Q: What does ML-DFT (r2SCAN) give for monoclinic SrGeC₃ [C2/m, #12]?
A: The bulk modulus is 77 GPa.

Q: What does ML-DFT (r2SCAN) give for tetragonal VTi₂CrN₄ [I4̄m2, #119]?
A: The bulk modulus is 278 GPa.

Task: estimate the ML-DFT (r2SCAN) result for monoclinic SrTe₂O₇ [P2/c, #13].
Answer: bulk modulus 76 GPa

Task: estimate the ML-DFT (r2SCAN) result for tetragonal LaBa₂TeO₆ [I4/m, #87].
Answer: bulk modulus 116 GPa